Machine-learning estimates, not calculations

{"formula": "Pmn21 Ag3PS4(010) on I-42d CuPN2(110)", "xc": "surrogate r2SCAN+rVV10", "work of separation [J/m²]": 0.82}
{"formula": "P42/n Zr3Ge(100) on R-3 La4Ti3O12(10-14)", "xc": "surrogate r2SCAN+rVV10", "remark": "this method failed a lab check: work of separation", "work of separation [J/m²]": 2.27}
{"formula": "Pnma SrZrO3(010) on Pm-3m Mg3NF3(100)", "xc": "surrogate r2SCAN+rVV10", "work of separation [J/m²]": 2.56}
{"formula": "hexagonal TaS2 (0001) on hexagonal CdSe (0001)B", "xc": "surrogate r2SCAN+rVV10", "remark": "this method failed a lab check: work of separation", "work of separation [J/m²]": 0.41}
{"formula": "P-3m1 MgAl2C2(0001) on R3m ZrCl2(0001)", "xc": "surrogate r2SCAN+rVV10", "work of separation [J/m²]": 0.33}
{"formula": "Fe (110)–Ti-ended orthorhombic perovskite-type CaTiO3 (010) interface", "xc": "surrogate r2SCAN+rVV10", "remark": "this method failed a lab check: a work of adhesion's change between two substrates", "work of separation [J/m²]": 2.02}
{"formula": "half-Heusler YNiSb (110) on cubic GaP (110)", "xc": "surrogate r2SCAN+rVV10", "work of separation [J/m²]": 1.49}
{"formula": "I4/mmm TiAl3(101) on P42/mnm MoO2(101)", "xc": "surrogate r2SCAN+rVV10", "work of separation [J/m²]": 3.31}
{"formula": "cubic AlP (110) on trigonal CaMg2As2 (0001)", "xc": "surrogate r2SCAN+rVV10", "work of separation [J/m²]": 0.85}
{"formula": "monoclinic Pd5B2 (201) on orthorhombic TcP3 (100)", "xc": "surrogate r2SCAN+rVV10", "remark": "this method failed a lab check: work of separation", "work of separation [J/m²]": 2.39}
{"formula": "orthorhombic NiFe2O4 (100) [spinel (110)] on cubic CuI (100)", "xc": "surrogate r2SCAN+rVV10", "work of separation [J/m²]": 0.66}
{"formula": "β-Mn-type Mo3Al2C (100) on hexagonal Hf (10-10)", "xc": "surrogate r2SCAN+rVV10", "work of separation [J/m²]": 4.53}
{"formula": "hexagonal PbI2 (0001) on α-NaFeO2-type KBiS2 (10-14)", "xc": "surrogate r2SCAN+rVV10", "work of separation [J/m²]": 0.24}
{"formula": "V (110)–B-ended CuAl2-type Mo2B (001) interface", "xc": "surrogate r2SCAN+rVV10", "remark": "this method has passed no lab check, and failed one on pairs that react", "work of separation [J/m²]": 5.67}
{"formula": "Pt3Sn (111)–B-ended CuAl2-type Ta2B (001) interface", "xc": "surrogate r2SCAN+rVV10", "remark": "this method has passed no lab check, and failed one on pairs that react", "work of separation [J/m²]": 3.64}
{"formula": "Fm-3m Th(110) on P2/c ScNbO4(110)", "xc": "surrogate r2SCAN+rVV10", "remark": "this method failed a lab check: work of separation", "work of separation [J/m²]": 2.55}
{"formula": "cubic Ge (100) on cubic K2SiF6 (111)", "xc": "surrogate r2SCAN+rVV10", "work of separation [J/m²]": 0.2}
{"formula": "hexagonal NbN (10-10) on D03 LaMg3 (100)", "xc": "surrogate r2SCAN+rVV10", "work of separation [J/m²]": 2.44}
{"formula": "cubic TiIr3 (111) on face-centered cubic Al (111)", "xc": "surrogate r2SCAN+rVV10", "work of separation [J/m²]": 5.26}
{"formula": "Al (001)–ζ-Fe2N-type Mo2C (111) interface", "xc": "surrogate r2SCAN+rVV10", "remark": "this method has passed no lab check, and failed one on pairs that react", "work of separation [J/m²]": 3.46}
{"formula": "cubic CoSi2 (110) on rhombohedral NiBr2 (0001)", "xc": "surrogate r2SCAN+rVV10", "remark": "this method failed a lab check: work of separation", "work of separation [J/m²]": 0.37}
{"formula": "hexagonal Nb2GaC (0001) on cubic AgBr (110)", "xc": "surrogate r2SCAN+rVV10", "remark": "this method failed a lab check: work of separation", "work of separation [J/m²]": 2.21}
{"formula": "cubic LaB6 (111) on cubic Co2MnSi (111)", "xc": "surrogate r2SCAN+rVV10", "work of separation [J/m²]": 2.93}
{"formula": "hexagonal PtSn (10-10) on anti-ThCr2Si2-type Gd2BiO2 (101)", "xc": "surrogate r2SCAN+rVV10", "work of separation [J/m²]": 1.1}
{"formula": "Pm-3m RuAl(100) on P21/c Co2Al9(101)", "xc": "surrogate r2SCAN+rVV10", "work of separation [J/m²]": 5.95}
{"formula": "hexagonal WN (10-12) on cubic RuAl (110)", "xc": "surrogate r2SCAN+rVV10", "work of separation [J/m²]": 4.39}
{"formula": "I-42d AgAlSe2(110) on Fm-3m SrS(100)", "xc": "surrogate r2SCAN+rVV10", "work of separation [J/m²]": 0.61}
{"formula": "cubic HfPdSn (100) on tetragonal SrS2 (001)", "xc": "surrogate r2SCAN+rVV10", "work of separation [J/m²]": 3.04}
{"formula": "bct In (001) on hexagonal WC (10-10)", "xc": "surrogate r2SCAN+rVV10", "work of separation [J/m²]": 1.85}
{"formula": "Fd-3m ZrW2(110) on Fm-3m Cs2PbCl6(110)", "xc": "surrogate r2SCAN+rVV10", "remark": "this method failed a lab check: work of separation", "work of separation [J/m²]": 2.04}
{"formula": "hexagonal C (0001) on hexagonal YSi2 (10-11)", "xc": "surrogate r2SCAN+rVV10", "work of separation [J/m²]": 0.22}
{"formula": "delafossite PtCoO2 (0001) on monoclinic TaSb2 (20-1)", "xc": "surrogate r2SCAN+rVV10", "work of separation [J/m²]": 3.96}